Machine-learning estimates, not calculations

| compound | space group | case | method | remark | result |
|---|---|---|---|---|---|
| InGaZnO4 | P2/m | substitutional Li on the Zn site adjacent to Lu substituting for In, an ordered alloy | ML-predicted HSE06 | - | binding energy with pair and constituents neutral 0.06 eV |
| hexagonal La2O3 | P-3m1 | interstitial Cr next to interstitial N | estimated HSE06 | shallow levels aren't counted | ε(+7/+6) measured down from the conduction band edge 4.61 eV |